Surrogate-model predictions

When an As_Si substitution next to an extra, interstitial copper atom in quartz (SiO2) in P3221 is calculated with estimated HSE06 (remark: shallow levels aren't counted), the transition level above valence band (+1/0) is 3.1 eV.

When a complex of the Re-on-Si substitution and substitutional Re on the Si site at nearest-neighbour separation in β-Si3N4 is calculated with estimated HSE06, the binding energy with pair and constituents neutral is 1.07 eV.

We ran ML-r2SCAN on Sc on C moving with a neighbouring V_C with charge -2 in diamond and found that its migration barrier is 8.44 eV.

When the I_O-V_In pair in InGaZnO4 in P2/m (an ordered alloy) is calculated with ML-predicted HSE06, the binding energy (positive if they attract) (I_O(+2) + v_In(0) → I_O–v_In(+2)) is 4.25 eV.

We ran estimated HSE06 on Cr_int in charge state 0 in GaAs in F-43m (zinc-blende) and found that its migration barrier is 0.59 eV.

When a nearest-neighbor pair of P replacing a Si atom and Ga in place of one Si atom in diamond cubic Si in Fd-3m is calculated with ML-predicted HSE06, the binding energy (Fermi level at mid-gap) is 0.78 eV.

When Sn occupying one Si site immediately neighbouring the Re-on-Si substitution in orthorhombic Si2N2O is calculated with ML-estimated HSE06, the binding energy in the neutral charge state is 0.26 eV.

We ran ML-HSE06 on vanadium at the Si position next to Pt at the Si position in 4H-SiC in No. 186 and found that its E_b ((Pt_Si–vanadium_Si)^{×} formed from Pt_Si^{×} + vanadium_Si^{×}, energy cost of separating the pair) is 0.57 eV.

When the Br_O substitutional defect next to the F_O substitutional defect in zircon (ZrSiO4) is calculated with ML-HSE06, the binding energy (positive if they attract) (Br_O(-1) + F_O(-1) → Br_O–F_O(-2)) is 0.5 eV.

We ran ML-predicted HSE06 on one K atom in an interstitial position directly beside Ca substituting for Ga in β-Ga2O3 in C2/m (remark: shallow levels aren't counted) and found that its depth of the +1/0 level below the CBM is 3.68 eV.

When Cu on Hf's site next to Sc on Hf's site in HfSiO4 in I41/amd is calculated with surrogate HSE06 (remark: shallow levels aren't counted), the CBM-referenced depth of ε(+1/0) is 6.9 eV.

When Br(i) in the +1 charge state in zinc-blende ZnSe is calculated with ML-estimated HSE06, the energy barrier for diffusion (excluding formation) is 0.8 eV.

We ran ML-predicted HSE06 on In at a site normally held by Hf adjacent to interstitial O in monoclinic HfO2 and found that its binding energy for E_F pinned at mid-gap is -0.25 eV.

When the Br_S-Sb_Zn complex in zinc-blende ZnS in F-43m is calculated with ML-predicted HSE06 (remark: shallow levels aren't counted), the transition level above valence band (+2/+1) is 1.8 eV.

When the O interstitial and an extra Be atom between lattice sites on neighbouring sites in α-Al2O3 is calculated with ML-predicted HSE06, the binding energy (positive if they attract) (Be_i(+2) + O_i(-2) → Be_i–O_i(0)) is 2.96 eV.

We ran surrogate HSE06 on interstitial Ru diffusion in BeO in P63mc (wurtzite, charge +2) and found that its long-range migration barrier is 2.25 eV.

When the C interstitial in charge state +2 in rock-salt MgO is calculated with ML-predicted r2SCAN, the activation energy for migration is 2.22 eV.

When a complex of boron in place of one gallium atom and titanium replacing a gallium atom in wurtzite GaN in P63mc is calculated with ML-estimated HSE06, the binding energy associated with B_Ga(0) + Ti_Ga(0) → B_Ga–Ti_Ga(0) is 0.15 eV.

We ran surrogate HSE06 on a single Lu atom replacing Ge and the C-on-O substitution on neighbouring sites in rutile GeO2 (remark: shallow levels aren't counted) and found that its transition level for +1/0 relative to the VBM is 2.43 eV.

When the first-neighbour pair formed by Se on the N sublattice and Sc substituting for Al in wurtzite AlN in P63mc is calculated with ML-HSE06, the binding energy associated with Sc_Al(0) + Se_N(0) → Sc_Al–Se_N(0) is 0.44 eV.

When interstitial vanadium diffusion in zinc-blende AlAs in F-43m, #216 (doubly positive) is calculated with surrogate hybrid DFT (HSE06), the migration barrier is 1.71 eV.

When a Na_Mo substitution paired with a Co_i interstitial in 2H-MoS2 is calculated with estimated HSE06 (remark: shallow levels aren't counted), the -1/-2 transition level relative to the CBM (downward) is 0.81 eV.

When Ca in place of one In atom paired with a Ca atom occupying an In site in bixbyite In2O3 is calculated with estimated HSE06 (remark: shallow levels aren't counted), the transition level above valence band (+1/0) is 0.64 eV.

When As on the O site paired with a O vacancy in the -1 charge state in tetragonal ZrO2 is calculated with ML-predicted r2SCAN, the long-range migration barrier is 3.1 eV.